| Formula | Space group | Theory | Reflectance at the dip [%] |
|---|---|---|---|
| rhombohedral Hf2In2N | R-3m | ML-DFT-r2SCAN | 53 |